A fitted model's guesses for materials that may not exist

1. Y2Ti2O5Se2 [R3, #146], V_Se defect: ML-r2SCAN with HSE06 band edges (remark: further charges may be stable) (1+/0) thermodynamic transition level above the valence band edge 1.92 eV
2. monolayer ZrS3 on NbN(100): ML-r2SCAN+rVV10 with HSE06 band edges (remark: this method failed a lab check) Schottky barrier to the conduction band 0.16 eV
3. Li2Ge2Te3 [R-3m, #166], Zn_Li defect: ML-r2SCAN+rVV10 with HSE06 band edges (remark: further charges may be stable) (1+/0) thermodynamic transition level above the valence band edge 1.20 eV
4. Ag8TaNb7O24 [R3]: ML-DFT (r2SCAN) orientation-averaged linear expansion coefficient α(300 K) 9.0 ppm/K
5. Zr2Co/GaP(100) interface: ML-r2SCAN with HSE06 band edges (remark: this method failed a lab check) Schottky barrier to the conduction band 1.02 eV
6. Pb2HfSnO6 [R3m, #160]: ML-hybrid DFT (HSE06) optical dielectric constant 5.13
7. Al0.1875In0.8125P/Hg0.125Mg0.875S0.6875Te0.3125 heterojunction, pseudomorphic on In0.1875Ga0.8125P(001): ML-HSE06+SOC (remark: this method failed a lab check) valence-band edge of In0.8125Al0.1875P above that of Hg0.125Mg0.875S0.6875Te0.3125 0.25 eV
8. Ba2GdNpO6 [Fm-3m, #225]: ML-r2SCAN+U estimated energy band gap 1.54 eV
9. La3Hf3Mg3Ni4As10 [P63/mmc, #194]: ML-PBEsol+SOC room-temperature resistivity 81 uOhm cm
10. Na2CuAsS4 [C2, #5]: ML-r2SCAN+rVV10 isotropic average of the lattice thermal conductivity tensor at 300 K without isotopic disorder (phonon Boltzmann equation, r2SCAN meta-GGA) 0.73 W/m·K
11. In8Ga3GeSb3Te4S9 [R3m, #160]: ML-r2SCAN and r2SCAN+rVV10 optical dielectric constant 8.9
12. Ru with O in solid solution (750 K): ML-DFT (r2SCAN) grain boundary segregation free energy -1.43 eV
13. P63/mmc Sr(0001)/P4/mmm TaRu(101), fit 3: ML-r2SCAN+rVV10 (remark: this method failed a lab check) work of separation W_sep 2.11 J/m2
14. Co3PtAl [C2/m, #12]: ML-DFT (r2SCAN) estimated energy band gap 0.00 eV
15. Dy2AuHf6Si4 [R-3m]: ML-DFT (r2SCAN) K_0 118 GPa
16. Eu3Lu7Cr7Ge26 [P63/mmc, #194]: ML-DFT (r2SCAN) G 63 GPa